# A fitted model's guesses for real and hypothetical materials (not first-principles results)

[ML-r²SCAN+rVV10 with HSE06 band edges] Ga2O3(11−20) (corundum type) with a Co(0001) overlayer: n-type barrier height = 0.89 eV
[ML-r2SCAN meta-GGA] stack with a mixed oxide of barium (75%) and neodymium (25%) between amorphous SiO2 and amorphous HfO2 (remark: a learned potential made the glass; this method failed a lab check; the HfO2 is largely crystalline): threshold voltage shift = -1.200 V
[ML-r²SCAN with HSE06 band edges] HfRu on top of Si(111) (remark: this method failed a lab check): n-type barrier height = 0.41 eV
[ML-HSE06+D3] Li3Zr2Tl4AgTe8 [P-1, #2]: estimated energy gap = 1.13 eV